Approximate values from a learned model for possibly hypothetical materials (not simulated directly):

Ge2 La2 Zn1 (No. 12) was studied in ML-r2SCAN, where its 450 nm reflectance equals 47.6 %.

Ba1 S4 Si1 Sr1 (No. 2) was studied in ML-r²SCAN+rVV10, where its vibrational contribution to the free energy at 298 K equals -13 meV per atom.